ML-r²SCAN gives Be$_2$Y$_2$SiO$_7$ [P$\bar{4}$2$_1$m, tetragonal] an elastic constant C$_{12}$ of 114 GPa.
ML-r²SCAN predicts that TaSr$_5$N$_4$F$_2$ [Amm2, orthorhombic] has an elastic constant C$_{12}$ of 46 GPa.
ML-r²SCAN gives Nb$_4$NiP$_2$S$_4$ [P$\bar{1}$, triclinic] an elastic constant C$_{12}$ of 69 GPa.
ML-r²SCAN gives Mo$_5$NbTiTaZr [Pmm2, orthorhombic] an elastic constant C$_{12}$ of 148 GPa.
ML-r²SCAN predicts that MnBi$_2$SiS$_6$ [R3, rhombohedral] has an elastic constant C$_{12}$ of 49 GPa.
ML-r²SCAN predicts that In$_3$Y [R$\bar{3}$m, rhombohedral] has an elastic constant C$_{12}$ of 41 GPa.
ML-r²SCAN predicts that NiRhZnMn [Pmn2$_1$, orthorhombic] has an elastic constant C$_{12}$ of 127 GPa.
ML-r²SCAN predicts that Hg$_2$P$_3$Cl [C2/c, monoclinic] has an elastic constant C$_{12}$ of 40 GPa.
ML-r²SCAN+rVV10 predicts that Ba4CaTe5 [R-3m] has an elastic constant C$_{12}$ of 18 GPa.
ML-r²SCAN gives ScErSi$_2$ [Cmcm, orthorhombic] an elastic constant C$_{12}$ of 52 GPa.
ML-r²SCAN predicts that WRu$_2$Sc$_3$ [P4/mmm, tetragonal] has an elastic constant C$_{12}$ of 94 GPa.
ML-r²SCAN+U predicts that YInSrF$_6$ [Cc, monoclinic] has an elastic constant C$_{12}$ of 32 GPa.
ML-r²SCAN gives Co$_5$BaGe$_2$ [Immm, orthorhombic] an elastic constant C$_{12}$ of 49 GPa.
ML-r²SCAN+rVV10 predicts that MgSrBaSbAs [Cmc2$_1$, orthorhombic] has an elastic constant C$_{12}$ of 26 GPa.
ML-r²SCAN predicts that SrPbHg2F8 [I-4m2] has an elastic constant C$_{12}$ of 60 GPa.
ML-r²SCAN predicts that YMgPtOs2 [P4/nmm] has an elastic constant C$_{12}$ of 139 GPa.
ML-r²SCAN gives CdBaAsF [P4/nmm, tetragonal] an elastic constant C$_{12}$ of 20 GPa.
ML-r²SCAN+U predicts that Nb$_2$CrO$_6$ [P4$_2$/mnm, tetragonal] has an elastic constant C$_{12}$ of 203 GPa.
ML-r²SCAN gives Al$_3$CuRhNiZr$_3$ [P$\bar{6}$, hexagonal] an elastic constant C$_{12}$ of 78 GPa.
ML-r²SCAN+U predicts that Mn$_3$Zn$_2$O$_8$ [C2/m, monoclinic] has an elastic constant C$_{12}$ of 88 GPa.
ML-r²SCAN gives W$_4$GaNa$_2$Cs$_3$O$_{16}$ [I$\bar{4}$2d, tetragonal] an elastic constant C$_{12}$ of 18 GPa.
ML-r²SCAN gives YTaRu3OsSn2 [R3m] an elastic constant C$_{12}$ of 133 GPa.
ML-r²SCAN gives GaTl$_2$Sr$_2$CsI$_2$O$_{14}$ [C2, monoclinic] an elastic constant C$_{12}$ of 58 GPa.
ML-r²SCAN gives Sc$_3$MgHfSi$_3$ [P4/mmm, tetragonal] an elastic constant C$_{12}$ of 55 GPa.